A fitted model's guesses for real and hypothetical materials.

Task: estimate the ML-r2SCAN result for CaZn$_2$AsN (Cmcm, #63) (temperature: 300 K).
Answer: lattice thermal conductivity κ$_{pure}$ of isotopically pure material 3.9 W/mK

Task: estimate the ML-r2SCAN result for ordered LiIn$_{0.5}$Ga$_{0.5}$S$_2$ (I$\bar{4}$, #82).
Answer: κ$_L$ (avg., isotopically pure, 300 K, r2SCAN-BTE) 9.8 W/mK

Q: What does ML-r2SCAN give for Bi$_2$MgS$_4$ (Fd$\bar{3}$m, #227) (temperature: 300 K)?
A: The lattice thermal conductivity κ$_{pure}$ of isotopically pure material is 2.99 W/mK.

Task: estimate the ML-r2SCAN result for SrSiN$_2$ (I$\bar{4}$2d, #122) (temperature: 300).
Answer: κ$_L$ (avg., isotopically pure, 300 K, r2SCAN-BTE) 9.0 W/mK